- MgCoTlO4 (P4122): ML-HSE06 estimated band gap 2.5 eV